Surrogate-model predictions for possibly hypothetical materials (not first-principles results).

crystal, space group, method, hole eff. mass [m_0]
Cd3BeTe4 (cadmium beryllium telluride), "Pmn21, orthorhombic", ML-r²SCAN+rVV10, 0.63
GeBr4, "I4/mmm, tetragonal", ML-r²SCAN+rVV10, 2.85